# Predictions of a model fitted to DFT for real and hypothetical materials (not calculations)

With ML-r²SCAN+U, we obtain for CaBiNiO5 (P21/c) (remark: without LO-TO splitting) a highest Γ-point phonon frequency of 707 cm^-1.
With ML-DFT-HSE06, we obtain for ordered Sr₀.₅Ca₀.₅SiCl₆ (No. 111) an estimated energy gap of 6.12 eV.
With ML-r²SCAN+rVV10, we obtain for amorphous Pb89Ba6Ti5 oxide (remark: a learned potential made the glass) a Young's modulus of elasticity of 30.5 GPa.
With ML-DFT-r2SCAN, we obtain for PtBi on a H-terminated diamond (110) substrate an interfacial energy γ of -0.37 J/m².
With ML-DFT-r2SCAN, we obtain for AgHg₂F₆ (No. 12) (at a temperature of 300 K) an isotopically pure lattice thermal conductivity of 1.38 W m-1 K-1.
Calculations on CH₂N₄O (No. 1) with ML-r²SCAN+rVV10 yield an estimated energy gap of 3.65 eV.
With ML-r²SCAN+rVV10, we obtain for LiTe₂Cl (No. 14) an effective mass of electrons of 0.45 m_0.
Calculations on the (10-1) surface of CaLa2TiO6 (P-1) with ML-DFT-r2SCAN yield a specific surface energy of 0.92 J/m².
Calculations on a neutral O vacancy in CeGd3O6 (Ia-3) (O-rich) with ML-DFT-r2SCAN yield a formation energy E_f of 6.73 eV.
Calculations on amorphous Y₂O₃–ZrO₂ (37.9 mol% Y₂O₃, 62.1 mol% ZrO₂) with ML-DFT-r2SCAN (remark: a learned potential made the glass) yield a static relative permittivity ε_r of 21.0.
With ML-DFT-HSE06, we obtain for V(O) in Li₃Nb₃TeO₁₂ (No. 146) (remark: further charges may be stable) a charge-state transition level (0/-) referenced to the VBM of 3.64 eV.
Calculations on Gd(Sr) in Sr₂SeO (No. 156) with ML-r²SCAN with HSE06 band edges (remark: further charges may be stable; 4f levels left out) yield a charge-state transition level (+/0) referenced to the VBM of 3.23 eV.
With ML-r²SCAN+rVV10, we obtain for ordered Ca₀.₅Sr₀.₅Cl₂(105) surface (No. 88) a specific surface energy of 0.43 J/m².
With ML-r²SCAN+rVV10, we obtain for Cs₄BiSb₃(100) surface (No. 2) an E_vac − E_VBM of 2.22 eV.
Calculations on V(Ag) in Ag₂HgGeTe₃Se (No. 8) with ML-DFT-HSE06 (remark: further charges may be stable) yield a charge-state transition level (0/-) referenced to the VBM of 0.04 eV.
With ML-r²SCAN+U, we obtain for RbNiPdF₆ (No. 5) a ΔH_f of -2.12 eV/atom.
Calculations on amorphous Ta₂O₅–Sc₂O₃–TiO₂ (70.1 mol% Ta₂O₅, 16.8 mol% Sc₂O₃, 13.1 mol% TiO₂) with ML-DFT-r2SCAN (remark: a learned potential made the glass) yield an energy of formation per atom of -2.94 eV/atom.
With ML-DFT-r2SCAN, we obtain for LaAl6Si2 (P4/mmm) an electrical resistivity at 300 K of 15.3 uOhm cm.
Calculations on the largely disordered Lu/a-Al₂O₃ interface with ML-DFT-r2SCAN (remark: a learned potential made the glass) yield a work per unit area to separate the interface without relaxation of 4.92 J/m².
Calculations on Sc₄CoNi₂(001) surface (No. 139) with ML-DFT-r2SCAN yield a r²SCAN ΔE_ads(C) of 0.79 eV.
Calculations on amorphous SiO₂–La₂O₃–Al₂O₃ (83.7 mol% SiO₂, 11.6 mol% La₂O₃, 4.7 mol% Al₂O₃) with ML-r²SCAN+rVV10 (remark: a learned potential made the glass) yield a Young's modulus of elasticity of 69 GPa.
Calculations on the Al₀.₁₂₅Ga₀.₈₇₅N/Mg₀.₀₆₂₅Cd₀.₁₂₅Zn₀.₈₁₂₅O heterojunction grown on Al₀.₂₅Ga₀.₇₅N(0001) with ML-HSE06+SOC (remark: this method failed a lab check) yield a conduction band offset (Mg₀.₀₆₂₅Cd₀.₁₂₅Zn₀.₈₁₂₅O relative to Al₀.₁₂₅Ga₀.₈₇₅N) of -0.78 eV.
With ML-DFT-r2SCAN, we obtain for pyrochlore Ca₂Ta₂O₇ a static dielectric constant κ of 63.2.
With ML-DFT-r2SCAN, we obtain for Y₂MgAl₃Co₆(303̄1) surface (No. 191) a r²SCAN ΔE_ads(H) of -0.90 eV.